| Crystal | Symmetry | Functional | Free-carrier plasma frequency [eV] |
|---|---|---|---|
| Y4IrTe3 | Cmmm | ML-r²SCAN+rVV10 | 2.38 |
| La2PdGa | Pmmn | ML-r²SCAN | 2.80 |
| Hf4MnFe3PdAu | P-3m1 | ML-r²SCAN | 2.97 |
| BaSrNiO4 | I4mm | ML-r²SCAN+U | 1.99 |
| BaPdPtGa | C2/m | ML-r²SCAN | 3.90 |
| Hf2Mg2ZnCuPo8 | P-42m | ML-r²SCAN | 1.99 |
| HfZrC2 | I4_1/amd | ML-r²SCAN | 3.10 |
| YAuIrAg | P6/mmm | ML-r²SCAN | 3.94 |
| V3Zn24GaCu3Ag | Amm2 | ML-r²SCAN | 2.89 |
| Al70In2Ga3Ru5 | P4/mmm | ML-r²SCAN | 3.97 |
| Sr8Ag3Au2 | Cm | ML-r²SCAN | 2.18 |
| Mn4Ga3Fe3Co2 | C2/m | ML-r²SCAN | 2.98 |
| Fe4Pd3Au | I4/mmm | ML-r²SCAN | 6.28 |
| TaVFe4 | F-43m | ML-r²SCAN | 3.44 |
| Zr2IrSn2 | C2/m | ML-r²SCAN | 2.77 |
| ScCoGeIr7 | R3m | ML-r²SCAN | 3.19 |